# Estimates from a network trained on simulations for materials that may not exist (not calculations)

- Ni5PtAl4 (space group No. 123): ML-DFT (r2SCAN) Im ε_inter at ħω = 1.25 eV 16.9
- Ca4N2Se (space group Cmcm): ML-DFT (r2SCAN) conduction-band effective mass along c 0.50 m_0